A fitted model's guesses for materials that may not exist.

With ML-r2SCAN, we obtain for Er2NiRuZn (space group Imm2) (remark: 4f levels left out) a predicted band gap of 0.00 eV.

With ML-r2SCAN, we obtain for Zr2Pd3Au (space group P4mm) a plasma frequency of 4.07 eV.

With ML-r²SCAN+U and HSE06, we obtain for Zr2Mg2O7 (space group P4212, no. 90) a static dielectric constant of 13.0.

With ML-HSE06, we obtain for Rb8La2Ta4Be3O20 (space group C2/m) an electronic permittivity of 3.27.